Machine-learning estimates for materials that may not exist (not simulated directly).

Within ML-DFT-r2SCAN, Zr3B2InS2 [P3m1] is found to have a bulk modulus K of 124 GPa.
Within ML-DFT-r2SCAN, Ta3V2Mo3 [Immm, no. 71] is found to have a bulk modulus K of 224 GPa.
Within ML-r2SCAN+rVV10, Pt(110) [Fm-3m] grown on CdCl2(0001) [R-3m], coincidence cell 2 (remark: this method failed a lab check) is found to have an interface separation energy of 0.5 J/m^2.
Within ML-r2SCAN+U and HSE06, K2BiIO6 [Fm-3m, no. 225] is found to have a low-frequency dielectric constant of 24.